1. Gd2Sc2CuSi (space group #69): ML-r2SCAN, quasi-harmonic to first order direction-averaged linear expansion coefficient α_L(300 K) computed with the r2SCAN functional 11.1 10⁻⁶/K
2. AgPtWO6 (space group C2/c), (112) surface, from the bulk band edges: ML-HSE06 E_vac − E_VBM 7.39 eV
3. Ag2Mg3(PbO4)3 (space group C2/c): ML-r2SCAN electron effective mass 2.33 mₑ
4. Co3Ni2In5 (space group #166), (11-20) surface plane: ML-RPBE ΔE_N (RPBE) -0.02 eV
5. melt-quenched amorphous TaSiYON (13.5 at.% Ta, 11.8 at.% Si, 8.5 at.% Y, 58.2 at.% O and 7.9 at.% N): ML-r2SCAN (remark: a learned potential made the glass) predicted band gap including tail states 3.29 eV
6. GaTi4SbO12 (space group #71), (123) surface plane, from the bulk band edges: ML-HSE06 E_vac − E_VBM 8.44 eV
7. melt-quenched amorphous silicon aluminum phosphorus oxide (Al/(Si+Al+P) = 0.36, P/(Si+Al+P) = 0.07): ML-r2SCAN+rVV10 (remark: a learned potential made the glass) formation energy relative to the pure elements -2.97 eV per atom
8. melt-quenched amorphous indium tin zirconium oxide (Sn/(In+Sn+Zr) = 0.34, Zr/(In+Sn+Zr) = 0.09): ML-r2SCAN+rVV10 (remark: a learned potential made the glass) mass density (ρ) 6.63 g/cc
9. amorphous Si67Ta33 oxynitride with 12% N: ML-r2SCAN (remark: a learned potential made the glass) predicted band gap including tail states 2.93 eV
10. Pd(111) on Ta-ended Ta2B(001) (CuAl2 structure): ML-r2SCAN+rVV10 (remark: this method failed a lab check) ideal work of separation 5.52 J m⁻²
11. tetragonal niobium phosphide (001) contact to orthorhombic molybdenum trioxide (100): ML-r2SCAN+rVV10 with HSE06 band edges (remark: this method failed a lab check) Schottky barrier to the conduction band 0.21 eV
12. single-layer α-In2Se3 (tetrahedral indium down) contacted by titanium(0001): ML-r2SCAN+rVV10 with HSE06 band edges (remark: this method failed a lab check) Schottky barrier to the conduction band 0.63 eV
13. crystalline IrMo/amorphous hafnium oxide interface, interfacial oxygen 2 nm⁻²: ML-r2SCAN (remark: a learned potential made the glass) work of separation with slabs frozen at the interface geometry 2.91 J m⁻²
14. Ca2SnGeTe4 (space group #10), (101) surface plane: ML-r2SCAN+rVV10 surface energy γ 0.41 J m⁻²
15. tin(100) in contact with ThH2-type diplatinum silicide (100): ML-r2SCAN+rVV10 (remark: this method failed a lab check) ideal work of separation 2.05 J m⁻²
16. Ba0.5Pb0.5Hf0.75Ti0.25O3/strontium stannate interface (substrate: NaTaO3(001)): an ML model of a dielectric-dependent hybrid with spin–orbit coupling (remark: this method failed a lab check) barrier height for holes going from Ba0.5Pb0.5Hf0.75Ti0.25O3 to SrSnO3 1.51 eV
17. melt-quenched amorphous silicon niobium oxide (Si0.89Nb0.11O2.055): ML-r2SCAN+rVV10 (remark: a learned potential made the glass) Young's modulus 63 GPa
18. ZnS0.625Se0.375/In0.4375Al0.3125Ga0.25As interface (substrate: In0.81Al0.19As(001)): ML-HSE06 with spin–orbit coupling (remark: this method failed a lab check) barrier height for holes going from ZnS0.625Se0.375 to In0.4375Al0.3125Ga0.25As -0.69 eV
19. Ca2Ta2O7 (space group C2/m), interstitial H, in the growth that favours it most: ML-r2SCAN with HSE06 band edges (remark: further charges may be stable) formation energy ΔE_f with the Fermi level at the center of the bandgap 0.89 eV
20. PtSnSe (space group #198), antimony incorporated on the tin sublattice (SbSn): ML-DD-RSH-CAM (remark: further charges may be stable) (0/1−) level relative to the valence band maximum 0.82 eV
21. single-layer gallium selenide contacted by cobalt(10-10): ML-r2SCAN+rVV10 with HSE06 band edges (remark: this method failed a lab check) Schottky barrier to the conduction band 0.76 eV
22. Hf5Ta2Mn6O3 (space group #162): ML-PBEsol bulk resistivity at room temperature 123 μΩ·cm
23. Mg2LiAlSe4 (space group #121): ML-r2SCAN+rVV10 electron effective mass 0.270 mₑ
24. cubic cesium hexachlorostannate (110)/tetragonal barium titanate (100) heterointerface, coincidence cell 4: ML-r2SCAN+rVV10 with HSE06 band edges barrier height for holes going from Cs2SnCl6 to BaTiO3 -1.42 eV
25. CaAc4O7 (space group #2), neutral vacant oxygen site (VO), O-rich: ML-r2SCAN E_f 6.46 eV
26. Ir2Be3 (space group Immm), (001) surface: ML-r2SCAN vacuum work function 4.22 eV
27. HfPd on amorphous HfO2: ML-r2SCAN (remark: a learned potential made the glass; this method failed a lab check) metal gate effective work function 3.59 eV
28. single-layer lead iodide contacted by purple plague (111): ML-r2SCAN+rVV10 unrelaxed interfacial cleavage energy 0.26 J m⁻²
29. aluminum(111) in contact with silica(111) (α-cristobalite type): ML-r2SCAN+rVV10 (remark: this method failed a lab check) ideal work of separation 0.58 J m⁻²
30. NiSi2 on ZnO(0001): ML-r2SCAN with HSE06 band edges (remark: this method failed a lab check) Schottky barrier to the conduction band -0.63 eV
31. LiY3ThNi3C9 (space group #65): ML-r2SCAN modulus of elasticity in shear 73 GPa
32. amorphous Hf79Sc21 oxynitride with 50% N: ML-r2SCAN with HSE06's shift (remark: a learned potential made the glass; this method failed a lab check) predicted Tauc gap 3.21 eV